# Properties predicted by machine learning for materials that may not exist

* (100)-oriented Bi6O8S surface [#12]: ML-r2SCAN VBM depth below vacuum 4.70 eV
* (103)-oriented OsTiLi4O6 surface [#5]: ML-r2SCAN VBM depth below vacuum 3.90 eV
* (010)-oriented WNdN3 surface [#33]: ML-r2SCAN (remark: 4f levels left out) VBM depth below vacuum 5.41 eV
* MgSc2O4 [Imma], (103) surface: ML-r2SCAN+rVV10 VBM depth below vacuum 5.71 eV
* (101)-oriented Cu2K3RbP2 surface [#6]: ML-r2SCAN+rVV10 VBM depth below vacuum 1.75 eV
* (010)-oriented ZnErKO3 surface [#63]: ML-r2SCAN (remark: 4f levels left out) VBM depth below vacuum 3.40 eV
* (100)-oriented TiSi2O6 surface [#96]: ML-r2SCAN VBM depth below vacuum 7.45 eV
* (10-14)-oriented HgGeB2O6 surface [#148]: ML-r2SCAN VBM depth below vacuum 7.25 eV
* (102)-oriented Be3ZnSe4 surface [#121]: ML-r2SCAN VBM depth below vacuum 6.20 eV
* (11-2)-oriented SbB3S6 surface [#2]: ML-r2SCAN VBM depth below vacuum 6.33 eV
* (110)-oriented TiZn3O5 surface [#123]: ML-r2SCAN VBM depth below vacuum 5.80 eV
* (110)-oriented GaLu3N4 surface [#31]: ML-r2SCAN+rVV10 VBM depth below vacuum 3.62 eV
* (10-17)-oriented Ag3NdTe3 surface [#148]: ML-r2SCAN+rVV10 (remark: 4f levels left out) VBM depth below vacuum 5.07 eV
* (101)-oriented HgLaCsTe3 surface [#63]: ML-r2SCAN+rVV10 VBM depth below vacuum 4.77 eV
* (10-1)-oriented Rh2O3 surface [#15]: ML-r2SCAN+rVV10 VBM depth below vacuum 5.21 eV
* (112)-oriented PtPdS2 surface [#98]: ML-r2SCAN VBM depth below vacuum 5.64 eV